According to ML-r²SCAN with HSE06's shift, amorphous S76Ca24 oxide (remark: a learned potential made the glass; this method failed a lab check) has an estimated Tauc gap of 6.78 eV.